Q: What does ML-r²SCAN give for a (001) slab of Ga2 O6 Sr3 in Cmc2_1?
A: The ionization energy is 4.8 eV.

Task: estimate the ML-r²SCAN+rVV10 result for a (5-4-13) slab of As1 K1 S2 in R-3.
Answer: ionization energy 4.9 eV

Q: What does ML-r²SCAN give for a (111) slab of Ge2 Rb2 Se5 in I-42m?
A: The ionization energy is 5.0 eV.

Q: What does ML-r²SCAN give for a (10-14) slab of Ag3 Hg2 K10 S20 V5 in R3m?
A: The ionization energy is 4.2 eV.

Q: What does ML-r²SCAN give for a (110) slab of Ca1 F1 Mg1 Na1 O10 Si4 in P-1?
A: The ionization energy is 6.9 eV.

Q: What does ML-r²SCAN+U give for a (010) slab of K1 O6 Sb2 Ta1 in Pmm2?
A: The ionization energy is 4.9 eV.

Task: estimate the ML-r²SCAN result for a (100) slab of O1 Sr1 in I4/m.
Answer: ionization energy 3.5 eV

Q: What does ML-r²SCAN give for a (100) slab of Fe1 K1 O2 in Pna2_1?
A: The ionization energy is 3.5 eV.

Q: What does ML-r²SCAN give for a (111) slab of Si1 Sr2 in Fm-3m?
A: The ionization energy is 2.4 eV.

Task: estimate the ML-r²SCAN+U result for a (11-1) slab of Ni1 O6 V2 in P2_1/c.
Answer: ionization energy 7.7 eV

Q: What does ML-r²SCAN give for the (001) surface of Co5B12N12O5 in C2/m?
A: The ionization energy is 4.8 eV.

Task: estimate the ML-r²SCAN result for the (102) surface of Zn2Al2PN5 in P21.
Answer: ionization energy 5.2 eV

Task: estimate the ML-r²SCAN result for a (001) slab of Br1 La6 N3 S4 in Pnma.
Answer: ionization energy 5.0 eV

Task: estimate the ML-r²SCAN result for a (110) slab of La1 Se1 Te1 Tl1 in F-43m.
Answer: ionization energy 4.7 eV

Q: What does ML-r²SCAN+rVV10 give for a (116) slab of Ba8 S14 Te1 Zn7 in I4/mmm?
A: The ionization energy is 4.3 eV.

Q: What does ML-r²SCAN give for a (100) slab of S12 Si5 Zn2 in P2_1?
A: The ionization energy is 6.4 eV.

Task: estimate the ML-r²SCAN result for a (010) slab of Cu1 La1 O6 Sb1 Sr1 in Pc.
Answer: ionization energy 5.8 eV

Q: What does ML-r²SCAN+rVV10 give for a (001) slab of H4 Na1 Rb3 Se4 in P1?
A: The ionization energy is 4.4 eV.

Task: estimate the ML-r²SCAN result for the (111) surface of SrMg2ScInSe8 in C2/c.
Answer: ionization energy 5.3 eV

Q: What does ML-r²SCAN+U+rVV10 give for a (010) slab of Cu3(PF4)2·8H2O in C2/m?
A: The ionization energy is 6.5 eV.

Task: estimate the ML-r²SCAN+rVV10 result for the (11-20) surface of LiScP2S6 in P-31c.
Answer: ionization energy 6.4 eV

Q: What does ML-LDA give for a (021) slab of Fe1 Li3 N2 in Pmna?
A: The ionization energy is 2.8 eV.

Q: What does ML-r²SCAN give for the (11-1) surface of Na3Ba2SbO6 in C2/m?
A: The ionization energy is 3.4 eV.

Task: estimate the ML-r²SCAN result for a (001) slab of Cu1 Li1 O1 in I4/mmm.
Answer: ionization energy 4.1 eV